Machine-learning estimates, not calculations

body-centered cubic Ta(110)/hexagonal Zr5Si3(10-11) interface
functional: surrogate r2SCAN+rVV10
interface separation energy: 3.71 J m⁻²

face-centered cubic Al(100)/defect chalcopyrite ZnIn2Te4(001) interface
functional: surrogate r2SCAN+rVV10
remark: this method failed a lab check: work of separation
interface separation energy: 0.75 J m⁻²

β-Co(111)/tetragonal Nb3B2(110) interface
functional: surrogate r2SCAN+rVV10
interface separation energy: 4.8 J m⁻²

body-centered cubic Ta(110)/cubic KCl(100) interface
functional: surrogate r2SCAN+rVV10
remark: this method failed a lab check: work of separation
interface separation energy: 0.36 J m⁻²